Surrogate-model predictions

B-terminated rhombohedral MoB2-type MoB₂(0001) covered by Cu(001) | ML-estimated r2SCAN+rVV10 (remark: this method has passed no lab check, and failed one on pairs that react) | ideal work of separation 3.41 J m-2
Fd-3m Mg2GeO4(110) on R-3m Ba3Nb2O8(01-12) | ML-estimated r2SCAN+rVV10 | ideal work of separation 1.94 J m-2
P6/mmm YCo5(0001) on I4/mcm Ta2Ni(110) | ML-estimated r2SCAN+rVV10 | ideal work of separation 5.61 J m-2
Pm-3m BaSnO3(100) on Im-3 IrAs3(110) | ML-estimated r2SCAN+rVV10 | ideal work of separation 1.28 J m-2
CrSi2-type NbGe₂(0001)/hexagonal TaS₂(0001) | ML-estimated r2SCAN+rVV10 | ideal work of separation 1.32 J m-2
Fm-3m NiSi2(111) on P63/mmc Al5C3N(0001) | ML-estimated r2SCAN+rVV10 (remark: this method failed a lab check: work of separation) | ideal work of separation 0.99 J m-2
hexagonal AlB₂(0001)/ε-Ni₃N(101̄1) | ML-estimated r2SCAN+rVV10 | ideal work of separation 4.6 J m-2
cubic PbF₂(110)/trigonal BaMg₂Bi₂(0001) | ML-estimated r2SCAN+rVV10 | ideal work of separation 0.95 J m-2
cubic ZnTe(100)/orthorhombic PtGeSe(010) | ML-estimated r2SCAN+rVV10 | ideal work of separation 0.7 J m-2
face-centered cubic Ag(110)/orthorhombic Ag₂SeO₄(111) | ML-estimated r2SCAN+rVV10 (remark: this method failed a lab check: work of separation) | ideal work of separation 1.33 J m-2
zircon-type HfSiO₄(100) covered by Mg(0001) | ML-estimated r2SCAN+rVV10 (remark: this method failed a lab check: a work of adhesion's change between two substrates) | ideal work of separation 0.82 J m-2
orthorhombic perovskite NdRhO₃(001)/orthorhombic GdScO₃(001) | ML-estimated r2SCAN+rVV10 | ideal work of separation 3.36 J m-2
orthorhombic AgCuS(010)/chalcopyrite MgGeP₂(001) | ML-estimated r2SCAN+rVV10 | ideal work of separation 1.4 J m-2
tetragonal Ba₂ZnN₂(110)/orthorhombic Ba₂ZnBi₂(110) | ML-estimated r2SCAN+rVV10 | ideal work of separation 0.58 J m-2
HfO₂(001) (baddeleyite type) covered by Cu(001) | ML-estimated r2SCAN+rVV10 (remark: this method failed a lab check: a work of adhesion's change between two substrates) | ideal work of separation 1.28 J m-2
NaCl-type TbTe(100)/tetragonal AgGaSe₂(101) | ML-estimated r2SCAN+rVV10 (remark: this method failed a lab check: work of separation) | ideal work of separation 0.95 J m-2